According to ML-r2SCAN+rVV10, monolayer HfSe2 on TaN(100) has an unrelaxed W_sep of 1.52 J m-2.
According to ML-r2SCAN and r2SCAN+rVV10, YPS4 in #2 has an ε(0) of 7.9.
At the ML-HSE06 level, Al4Si3O12 in #122 shows an ε(0) of 7.3.
According to ML-G0W0 with spin-orbit coupling, Ge4Te3Se in R3m has an estimated energy gap of 0.41 eV.
According to ML-r2SCAN, the (101) surface plane of Na3PS4 in #114 (from the bulk band edges) has a VBM depth below vacuum of 4.57 eV.
According to ML-r2SCAN+rVV10 with HSE06 band edges, Ir_P in In4AsP3 in #215 (remark: further charges may be stable) has a (+/0) thermodynamic transition level above the valence band edge of 0.35 eV.
According to ML-r2SCAN+D4, Zr2AlCu3S7 in #69 has a bulk modulus of 84 GPa.
According to ML-HSE06 + SOC, the GaAs/In0.3125Al0.5625Ga0.125As0.3125P0.6875 heterojunction, pseudomorphic on In0.1875Ga0.8125P(001) (remark: this method failed a lab check) has a VBO (GaAs − In0.3125Al0.5625Ga0.125As0.3125P0.6875) of 0.64 eV.
According to ML-r2SCAN, Nb3Sb on InAs(110) has an interfacial energy γ of 0.75 J m-2.
According to ML-r2SCAN, Pr5Tl3 in #87 has a bulk modulus of 46.9 GPa.
At the ML-r2SCAN+rVV10 level, V_Pt× in CsPtSe2 in #129 (in the platinum-rich limit) shows a formation energy of 0.85 eV.
According to an ML model of a learned potential, Si27Sc10.5O48.1N14.4 glass has a density ρ of 2.81 g/cc.
According to ML-RPBE, the (001) surface plane of Nb2Se in #12 has a RPBE adsorption energy of OH of -0.60 eV.
According to ML-r2SCAN+rVV10 with HSE06 band edges, monoclinic ZrSe3 (001) deposited on tetragonal InGaSb2 (100) [zincblende (110)] has a VBO (ZrSe3 − InGaSb2) of -0.87 eV.
According to ML-r2SCAN+rVV10 with HSE06 band edges, orthorhombic CaZrO3 (010) deposited on rhombohedral Ge4As2Te7 (0001) has a VBO (CaZrO3 − Ge4As2Te7) of -2.22 eV.
According to ML-r2SCAN, GaAsO4·H2O in #2 has an estimated energy gap of 3.93 eV.